Read every value below as a machine-learned estimate of what the stated method would give, not as a calculation or measurement. Some random noise has been added.

For the interstitial trapping energy (energy before capture minus energy after, neutral charge states throughout) of Si containing an interstitial F atom attached to a vacancy with three Ge on neighbouring lattice sites, surrogate HSE06 yields 2.9 eV.
Within the surrogate HSE06 approximation, the binding energy (cost of moving the two defects far apart, all species neutral) for SiGe (F-43m) with Cr on the Ge sublattice sitting right next to the Y-on-Si substitution takes the value 2.2 eV.
The predicted trap binding energy (last interstitial only, all species neutral, positive if trapped) for an extra vanadium atom between lattice sites attached to a vacancy decorated with one Be on adjacent substitutional sites in Si, using surrogate HSE06, is 2.99 eV.
For one Li atom in an interstitial position held at a vacancy with three Al on neighbouring lattice sites in germanium (remark: all defects neutral), the stepwise interstitial binding energy expected from surrogate HSE06 is 0.9 eV.
The surrogate HSE06 number for the neutral-interstitial binding energy of the dopant-decorated vacancy Sn4V in silicon after capturing an extra Co atom between lattice sites is 1.9 eV.
Applied to Ge (Fd-3m) containing the S_i defect attached to a single BV defect, surrogate HSE06 gives the attachment energy (one extra neutral interstitial joining a neutral cluster, positive if bound) as 3.9 eV.
For interstitial vanadium trapped by a vacancy decorated with one Ga on adjacent substitutional sites in Ge (Fd-3m) (remark: all defects neutral), the surrogate HSE06 interstitial trapping energy is about 3.3 eV.
If surrogate HSE06 is used for the N interstitial immediately neighbouring the Bi-on-Ge substitution in SiGe, the resulting neutral-state binding energy is about 0.8 eV.
Going by surrogate HSE06, the neutral complex binding energy for a defect pair in Si (Fd-3m) with Be substituting for Si next to substitutional H should be 2.0 eV.
Surrogate HSE06 trap binding energy (last interstitial only, all species neutral, positive if trapped) for interstitial Ti bound to a single Be3V defect in Ge: 2.4 eV.
The surrogate HSE06 value of the incremental interstitial binding energy for a complex of one vacancy and four Sn on adjoining lattice sites in Si (Fd-3m) with Cl at an interstitial site attached (remark: all defects neutral) is about 2.0 eV.
Note on substitutional Co on the Ge site with an interstitial Na atom as its nearest neighbour in Ge: pair binding strength (energy by which the neutral pair lies below its separate neutral constituents) with surrogate HSE06 is 1.3 eV.
Within the surrogate HSE06 approximation, the total binding energy (neutral cluster relative to all its separate neutral parts, positive if bound) for the Te2MgV cluster in germanium takes the value 6.6 eV.
If you need the defect binding energy (pair and separate parts all uncharged, positive means bound) for a pair of adjacent defects in Ge comprising the Se_Ge substitutional defect and a substitutional P atom, surrogate HSE06 gives 1.1 eV.
Surrogate HSE06 | Se on the Ge sublattice next to O at a site normally held by Ge in SiGe, ordered as zinc blende (the real alloy is random) (remark: all defects neutral) | defect-defect binding energy | about 1.6 eV
This section concerns an extra Fe atom between lattice sites and Mg substituting for Si in adjacent positions in the SiGe lattice (remark: all defects neutral), whose binding energy in surrogate HSE06 is about 1.7 eV.
For the nearest-neighbour pair of Ba occupying one Ge site and a single S atom replacing Ge in SiGe, ordered as zinc blende (the real alloy is random), the pair binding energy (energy of the isolated neutral defects minus that of the neutral pair) expected from surrogate HSE06 is 2.9 eV.
Within surrogate HSE06, the binding energy (separated minus paired, all defects neutral) for the Re_Si substitutional defect in the first coordination shell of one Co atom in an interstitial position in SiGe, ordered as zinc blende (the real alloy is random) comes to 1.82 eV.
